Estimated by a model fitted to DFT

{"formula": "TmTl(111)/Ti3Ge(110)", "xc": "ML-predicted r²SCAN+rVV10", "work of separation [J/m²]": 2.41}
{"formula": "SrHg(111)/CoGe(100)", "xc": "ML-predicted r²SCAN+rVV10", "work of separation [J/m²]": 1.92}
{"formula": "Zr3Si(110)/Nb3Sn(100)", "xc": "ML-predicted r²SCAN+rVV10", "work of separation [J/m²]": 3.82}
{"formula": "Pd(111) on ZrC(001) (rock salt structure)", "xc": "ML-predicted r²SCAN+rVV10", "remark": "this method has passed no lab check, and failed one on pairs that react", "work of separation [J/m²]": 3.17}
{"formula": "ScB2(10-11)/HfSiO4(101)", "xc": "ML-predicted r²SCAN+rVV10", "remark": "this method failed a lab check: work of separation", "work of separation [J/m²]": 1.7}
{"formula": "PtCoO2(01-12)/PdAs2(110)", "xc": "ML-predicted r²SCAN+rVV10", "work of separation [J/m²]": 1.7}
{"formula": "Pm-3m MgPd(100) on P63/mmc CuS(0001)", "xc": "ML-predicted r²SCAN+rVV10", "work of separation [J/m²]": 2.16}
{"formula": "LaBi(100)/Ti5Si4(101)", "xc": "ML-predicted r²SCAN+rVV10", "work of separation [J/m²]": 1.62}
{"formula": "PtGe2(010)/KCl(100)", "xc": "ML-predicted r²SCAN+rVV10", "remark": "this method failed a lab check: work of separation", "work of separation [J/m²]": 0.25}
{"formula": "Pm-3m RuAl(100) on I-42d SiO2(001)", "xc": "ML-predicted r²SCAN+rVV10", "remark": "this method failed a lab check: work of separation", "work of separation [J/m²]": 2.32}
{"formula": "P42/mnm RuO2(110) on Fm-3m Li2Se(110)", "xc": "ML-predicted r²SCAN+rVV10", "remark": "this method failed a lab check: work of separation", "work of separation [J/m²]": 1.13}
{"formula": "Pm-3m TmTl(100) on F-43m GaSb(110)", "xc": "ML-predicted r²SCAN+rVV10", "remark": "this method failed a lab check: work of separation", "work of separation [J/m²]": 2.08}